1. rhombohedral CaSiAs2S6 [R-3, rhombohedral]: ML-r2SCAN energy of formation -0.71 eV/atom